Estimated by a model fitted to DFT

{"compound": "HfO2", "space_group": "Pca21", "system": "V_Hf defect and one N atom in an interstitial position on neighbouring sites", "method": "ML-predicted HSE06", "remark": "shallow levels aren't counted", "thermodynamic +2/+1 level above the valence band [eV]": 1.16}
{"compound": "monoclinic ZrO2", "space_group": "P21/c", "system": "Fe interstitial as a nearest neighbour of the S-on-O substitution", "method": "estimated HSE06", "binding energy (attraction positive) for S_O(0) + Fe_i(+2) → S_O–Fe_i(+2) [eV]": 0.58}
{"compound": "α-Al2O3", "system": "Ca_Al-K_i pair", "method": "ML-estimated HSE06", "remark": "shallow levels aren't counted", "location of ε(0/-2) above the valence band edge [eV]": 7.97}
{"compound": "SiC", "space_group": "P63mc", "system": "Re(i) with charge 0, 4H", "method": "ML-HSE06", "diffusion barrier [eV]": 2.17}
{"compound": "wurtzite GaN", "system": "Re at a site normally held by Ga directly beside Mn occupying one Ga site", "method": "estimated HSE06", "binding energy for Mn_Ga(0) + Re_Ga(+2) → Mn_Ga–Re_Ga(+2) [eV]": 0.72}
{"compound": "α-quartz SiO2", "system": "fluorine substituting for oxygen paired with interstitial lithium", "method": "ML-predicted HSE06", "binding energy (positive if they attract) (F_O(-1) + Li_i(+1) → F_O–Li_i(0)) [eV]": 1.76}